Estimated by a model fitted to DFT

estimated HSE06 run on wurtzite GaN (space group P63mc), single H interstitial with the Sr_Ga substitutional defect as its nearest neighbour finished: binding energy for all-neutral constituents = 4.02 eV
ML-predicted HSE06 run on 4H-SiC (space group P63mc), Be on C's site next to P on C's site finished: binding energy (positive if they attract) (Be_C(0) + P_C(+1) → Be_C–P_C(+1)) = 0.51 eV
ML-HSE06 run on polar orthorhombic HfO2, nearest-neighbor pair of a Sc atom occupying a Hf site and Ca at a Hf site finished: binding energy (positive if they attract) (Ca_Hf(0) + Sc_Hf(-1) → Ca_Hf–Sc_Hf(-1)) = 0.5 eV
ML-estimated HSE06 run on θ-Al2O3, Sc_Al-H_i complex finished: pair binding energy for a Fermi level at the conduction band's bottom = 0.43 eV
estimated HSE06 run on Si-I, complex of a vanadium interstitial and a Na interstitial finished: Eb (> 0 is attractive) for neutral defects = 0.57 eV
ML-estimated HSE06 run on α-quartz SiO2, As at a site normally held by O directly beside substitutional Br on the O site finished: neutral complex dissociation energy = 3.6 eV